ML estimates for possibly hypothetical materials:

When WSSe monolayer (Se side down)/Os(0001) is calculated with ML-r2SCAN+rVV10 with HSE06 band edges (remark: this method failed a lab check), the electron barrier is 1.0 eV.
We ran ML-r²SCAN on a (10-10)-oriented surface of O3GeN2 in No. 194 and found that its adsorption energy of F by r2SCAN is 0.7 eV.
When a (100)-oriented surface of La6Ge2Bi in No. 71 is calculated with ML-r²SCAN, the surface energy is 0.8 J/m2.
We ran ML-r2SCAN+rVV10 on a rhombohedral BaTiF6(01-12)/cubic CuI(110) stack (remark: this method failed a lab check) and found that its work of separation is 0.1 J/m².
We ran ML-r²SCAN on Zn6YAl in Amm2 and found that its formation energy is -0.2 eV/atom.
We ran ML-HSE on Zn7V3O12(SeO4)(OH)3 in P63mc and found that its predicted band gap is 4.3 eV.
We ran ML-r²SCAN on the Ti(H) alloy at 550 K and found that its free energy of segregation to grain boundaries is 0.0 eV.
We ran ML-r²SCAN on a (11-23)-oriented surface of Rb8Y3UPa4O24 in No. 160 and found that its surface energy is 0.8 J/m2.